Values estimated by a neural network for possibly hypothetical materials (not first-principles results).

With ML-r²SCAN+rVV10, we obtain for triclinic barium hafnium titanium selenide (Ba$_{15}$Hf$_3$Ti$_2$Se$_{25}$) [P$\bar{1}$] an electron band mass of 5 m0.

With ML-r²SCAN+rVV10, we obtain for LiScMnO4 [P2/c] an electron band mass of 3 m0.

With ML-r²SCAN+U, we obtain for monoclinic praseodymium nickel cobalt oxide (Pr$_2$NiCoO$_6$) [P2$_1$/c] an electron band mass of 1.4 m0.

Calculations on hexagonal Cu1 Ge1 S7 Y3 [P6$_3$] with ML-r²SCAN yield an electron band mass of 0.8 m0.

Calculations on monoclinic Mg2 O24 Pt1 Si5 Y6 [C2/c] with ML-r²SCAN yield an electron band mass of 15 m0.

Calculations on monoclinic cerium scandium niobium oxide (Ce$_{10}$ScNb$_3$O$_{24}$) [C2/m] with ML-r²SCAN+U yield an electron band mass of 3 m0.

Calculations on monoclinic copper scandium vanadium oxide (CuScV$_2$O$_7$) [C2] with ML-r²SCAN yield an electron band mass of 2.7 m0.

With ML-r²SCAN+rVV10, we obtain for rhombohedral Cl11 N3 P4 [R3] an electron band mass of 4 m0.

With ML-r²SCAN+rVV10, we obtain for monoclinic rhenium chloride (ReCl$_3$) [P2$_1$/m] an electron band mass of 14 m0.

With ML-r²SCAN+U, we obtain for hexagonal Cu9 Fe3 Mg8 O27 Sb4 [P$\bar{6}$2m] an electron band mass of 5 m0.

Calculations on monoclinic rubidium lanthanum cerium selenide (Rb$_3$LaCe$_2$Se$_6$) [C2/m] with ML-r²SCAN+rVV10 yield an electron band mass of 18 m0.

With ML-r²SCAN+U, we obtain for monoclinic rubidium lithium nickel fluoride (Rb$_2$LiNiF$_6$) [Cm] an electron band mass of 9 m0.

With ML-r²SCAN, we obtain for orthorhombic rubidium zinc aluminum sulfide (RbZn$_2$AlS$_4$) [Pnma] an electron band mass of 0.3 m0.

With ML-r²SCAN+U+rVV10, we obtain for monoclinic Cl2 Cr1 H12 I1 N4 [C2/m] an electron band mass of 10 m0.

With ML-r²SCAN, we obtain for monoclinic cesium neodymium terbium telluride (Cs$_2$NdTbTe$_4$) [P2/c] an electron band mass of 0.5 m0.

Calculations on BaSrSeS [R3m] with ML-r²SCAN+rVV10 yield an electron band mass of 0.4 m0.

With ML-r²SCAN, we obtain for triclinic zirconium titanium tin oxide (ZrTiSnO$_6$) [P1] an electron band mass of 2.3 m0.

With ML-r²SCAN+U, we obtain for Ba6YMn(GaO3)6 [P-1] an electron band mass of 14 m0.

With ML-r²SCAN, we obtain for hexagonal barium magnesium copper phosphide (Ba$_2$Mg$_2$CuP$_3$) [P6$_3$/mmc] an electron band mass of 0.5 m0.

Calculations on orthorhombic sodium silver thorium telluride (NaAgThTe$_3$) [Cmcm] with ML-r²SCAN+rVV10 yield an electron band mass of 0.9 m0.

With ML-r²SCAN, we obtain for orthorhombic barium lanthanum hydride (BaLa$_2$H$_8$) [Immm] an electron band mass of 1.0 m0.

Calculations on tetragonal F27 Ge2 Sc3 Sr5 [P4mm] with ML-r²SCAN yield an electron band mass of 7 m0.

With ML-r²SCAN+rVV10, we obtain for triclinic Ba5 Bi6 Ca10 Ge3 [P1] an electron band mass of 0.7 m0.

Calculations on triclinic F1 H15 O2 S19 [P$\bar{1}$] with ML-r²SCAN+rVV10 yield an electron band mass of 4 m0.